Neural-network predictions for known or invented materials (not simulated directly)

[ML-r2SCAN+U] CuFe2Si3(PO4)6 (#1): linear pressure coefficient of Eg = 6 meV/GPa